Surrogate-model predictions

- Pt(001)/C-terminated WC(0001) stack: ML-r2SCAN+rVV10 (remark: this method has passed no lab check, and failed one on pairs that react) work of separation 4.93 J/m²